Estimated by a model fitted to DFT

Crystal, Space group, System, Functional, Remark, Transition level (0/2-) above E_v [eV]
α-Al2O3, R-3c, B on Al's site next to Sb on Al's site, surrogate HSE06 hybrid DFT, shallow levels aren't counted, 6.72